Surrogate-model predictions

formula	functional	separation work [J m⁻²]
AcH2 (111) (Fm-3m)/Ti (10-10) (P63/mmc) stack	surrogate r2SCAN+rVV10	2.13